Ti3Cu4Ga4 in Immm, no. 71 was studied in ML-PBEsol + SOC, where its ρ(300 K) equals 48 μΩ cm. LaPt3Si in P4mm, no. 99 was studied in ML-DFT (r2SCAN), where its ρ(300 K) equals 20 μΩ cm. Within ML-DFT (r2SCAN), Ba7MgSi7Ag7 in Immm, no. 71 is found to have a ρ(300 K) of 102 μΩ cm. Within ML-DFT (r2SCAN), DyMgSn in I4/mmm is found to have a ρ(300 K) of 27 μΩ cm. Within ML-DFT (r2SCAN), Mn3SiN in Cmcm, no. 63 is found to have a ρ(300 K) of 68 μΩ cm. SrCa2Gd3 in R32, no. 155 was studied in ML-DFT-PBEsol, where its ρ(300 K) equals 111 μΩ cm. Sr2MnSi3 in P-62m, no. 189 was studied in ML-DFT (r2SCAN), where its ρ(300 K) equals 80 μΩ cm. Na3In7B2 in R-3m, no. 166 was studied in ML-DFT (r2SCAN), where its ρ(300 K) equals 29 μΩ cm. NiPtCuSn in Pmmm, no. 47 was studied in ML-DFT (r2SCAN), where its ρ(300 K) equals 10 μΩ cm. LiEuGdS3 in C2/m, no. 12 was studied in ML-DFT (r2SCAN), where its ρ(300 K) equals 58 μΩ cm. Nb15Si11C in P21/m, no. 11 was studied in ML-DFT (r2SCAN), where its ρ(300 K) equals 57 μΩ cm. Within ML-DFT (r2SCAN), strontium monosilicide in Cmcm, no. 63 is found to have a ρ(300 K) of 41 μΩ cm. Within ML-PBEsol + SOC, Pt5TlSr in P4/mmm, no. 123 is found to have a ρ(300 K) of 30 μΩ cm. Within ML-DFT (r2SCAN), Ni4GaSb3 in P21 is found to have a ρ(300 K) of 17 μΩ cm. ZrW2AlC2 in P63/mmc, no. 194 was studied in ML-DFT (r2SCAN), where its ρ(300 K) equals 45 μΩ cm. Within ML-DFT (r2SCAN), Hf3Fe2B8N in P-6m2, no. 187 is found to have a ρ(300 K) of 41 μΩ cm. Within ML-DFT-PBEsol, Sc3Hf2La4 in C2/m, no. 12 is found to have a ρ(300 K) of 156 μΩ cm. Within ML-DFT (r2SCAN), Y2TiCo16 in R3m, no. 160 is found to have a ρ(300 K) of 44 μΩ cm. FeCo14Ir in Amm2, no. 38 was studied in ML-DFT (r2SCAN), where its ρ(300 K) equals 12 μΩ cm. Within ML-DFT (r2SCAN), Na2CaSi4 in R-3m is found to have a ρ(300 K) of 49 μΩ cm. Bi2Te in P-3m1, no. 164 was studied in ML-DFT (r2SCAN), where its ρ(300 K) equals 61 μΩ cm. Within ML-DFT-PBEsol, Nb2MoO7 in C2/m is found to have a ρ(300 K) of 56 μΩ cm. Within ML-PBEsol + SOC, AcHf11N14 in P4/mmm is found to have a ρ(300 K) of 32 μΩ cm. Co3P in I-42m was studied in ML-DFT (r2SCAN), where its ρ(300 K) equals 81 μΩ cm. VTe8Pd3F3 in Cccm was studied in ML-DFT-PBEsol, where its ρ(300 K) equals 78 μΩ cm. Ti4MoN4 in I4/m, no. 87 was studied in ML-DFT-PBEsol, where its ρ(300 K) equals 29 μΩ cm. Within ML-DFT (r2SCAN), NaCl-type scandium(II) oxide is found to have a ρ(300 K) of 27 μΩ cm. LiRhIn2 in Fm-3m, no. 225 was studied in ML-DFT (r2SCAN), where its ρ(300 K) equals 9 μΩ cm. Within ML-DFT (r2SCAN), Er3In3Cu in Cmcm, no. 63 is found to have a ρ(300 K) of 56 μΩ cm. Within ML-DFT (r2SCAN), Ti10C2N3 in Cmcm, no. 63 is found to have a ρ(300 K) of 49 μΩ cm. Zr5Al2Ge3 in C2/m, no. 12 was studied in ML-DFT-PBEsol, where its ρ(300 K) equals 45 μΩ cm. Within ML-DFT-PBEsol, Sc3Ga2CuAg in Immm, no. 71 is found to have a ρ(300 K) of 58 μΩ cm.